Machine-learning estimates, not calculations

Task: estimate the surrogate HSE06 hybrid DFT result for the Zn-N pair (Zn_Ga–Nᵢ) in zinc-blende gallium(III) arsenide in F4̄3m, #216.
Answer: binding energy of the complex (isolated defects minus complex) for neutral pair from neutral constituents 0.94 eV

Q: What does ML-HSE06 hybrid DFT give for Hf on Ga's site next to interstitial vanadium (V, which isn't a vacancy) in zinc-blende GaSb in F-43m?
A: The binding energy of the complex (isolated defects minus complex) for EF = Ev + Eg/2 is 0 eV.